Approximate values from a learned model for known or invented materials (not calculations):

Sr6BiSb2As (P21/c) was studied in ML-r²SCAN+rVV10, where its hole effective mass m_h* equals 2.16 m_e.
H11C10N3O3 (I-4m2) was studied in ML-r²SCAN+U, where its hole effective mass m_h* equals 7.5 m_e.
Within ML-r²SCAN+U, MgZrF5 (P21/c) is found to have a hole effective mass m_h* of 10.6 m_e.
La6Al2SnS14 (P3) was studied in ML-r²SCAN, where its hole effective mass m_h* equals 1.56 m_e.
Within ML-r²SCAN, BaSr(SO3)2 (C2/c) is found to have a hole effective mass m_h* of 4.4 m_e.
Sr4Ca6Ti15O40 (P-1) was studied in ML-r²SCAN, where its hole effective mass m_h* equals 5.9 m_e.
ZnZr2F10 (C2/c) was studied in ML-r²SCAN, where its hole effective mass m_h* equals 9.8 m_e.
Within ML-r²SCAN, NdYSc2O6 (R3) is found to have a hole effective mass m_h* of 3.21 m_e.